formula & space group & system & functional & remark & (−/0) level relative to the valence band maximum [eV] \\
\hline
Ca$_2$Bi$_2$Se$_5$ & P-3m1 & N$_{\mathrm{Se}}$ center & ML-HSE06 & further charges may be stable & 0.03 \\
CaGaSbSe & R3m & Ge on Sb's site & ML-r²SCAN+rVV10 with HSE06 band edges & further charges may be stable & 0.03 \\
CdAs$_2$ & I4$_1$22 & Sn$_{\mathrm{As}}$ center & ML-r²SCAN+rVV10 with HSE06 band edges & further charges may be stable & 0.24 \\
MoFe$_2$P$_{12}$ & Pbcn & B$_{\mathrm{P}}$ center & ML-HSE06 & further charges may be stable & 0.24 \\
Ba2Y(CO3)2F3 & Pbcn & Al on O's site & ML-HSE06 & further charges may be stable & 4.60 \\
MgO2 & Pa-3 & N on O's site & ML-DD-RSH-CAM & further charges may be stable & 5.16 \\
BaTe & Fm-3m & F$_{\mathrm{Te}}$ center & ML-r²SCAN+rVV10 with HSE06 band edges & further charges may be stable & 2.58 \\
Sr3ScTiO6 & R-3c & Cr on Sc's site & ML-HSE06 & further charges may be stable & 2.02 \\
BaSrAuN & R3m & Ba$_{\mathrm{N}}$ center & ML-DD-RSH-CAM & further charges may be stable & 1.23 \\
SnF4 & I4/mmm & Se on F's site & ML-r²SCAN+rVV10 with HSE06 band edges & further charges may be stable & 4.58 \\
Ca$_3$Ge$_4$ & P6$_3$/m & Al$_{\mathrm{Ge}}$ center & ML-r²SCAN with HSE06 band edges & further charges may be stable & 0.34 \\
ordered BeGe$_{0.5}$Si$_{0.5}$P$_2$ & I-4 & Al$_{\mathrm{Ge}}$ center & ML-r²SCAN with HSE06 band edges & further charges may be stable & 0.05 \\
AgCuHgSiSe$_4$ & I-4 & F$_{\mathrm{Se}}$ center & ML-r²SCAN with HSE06 band edges & further charges may be stable & 0.88 \\
ZnGa2SnAs4 & I-42m & Mg on Ga's site & ML-HSE06 & further charges may be stable & 0.01 \\
CsK$_2$Bi & Fm-3m & Bi$_{\mathrm{Cs}}$ center & ML-r²SCAN with HSE06 band edges & further charges may be stable & 1.04 \\
CaF2 & Pnma & K on Ca's site & ML-r²SCAN with HSE06 band edges & further charges may be stable & 2.37 \\
Rb$_2$HgSiSe$_4$ & I-42m & v$_{\mathrm{Si}}$ center & ML-r²SCAN+rVV10 with HSE06 band edges & further charges may be stable & 1.66 \\
CaH2As2O7 & C2/c & H vacancy & ML-r²SCAN with HSE06 band edges & further charges may be stable & 2.12 \\
BaAu$_2$O$_2$ & I4$_1$/amd & v$_{\mathrm{Ba}}$ center & ML-r²SCAN+rVV10 with HSE06 band edges & further charges may be stable & 0.05 \\
Y$_2$O$_3$ & P-3m1 & Mg$_{\mathrm{Y}}$ center & ML-DD-RSH-CAM & further charges may be stable & 1.72 \\
c-BN & - & Si$_{\mathrm{B}}$ center & ML-PBE0 & further charges may be stable & 5.96 \\
K2Na2HgSb2 & P42/mbc & K on Sb's site & ML-DD-RSH-CAM & further charges may be stable & 1.22 \\
CaGa2O4 & P21/c & Mg on Ga's site & ML-r²SCAN with HSE06 band edges & further charges may be stable & 1.53 \\
Sn$_2$HgSiTe$_2$S$_2$ & C2 & P$_{\mathrm{S}}$ center & ML-r²SCAN with HSE06 band edges & further charges may be stable & 0.03 \\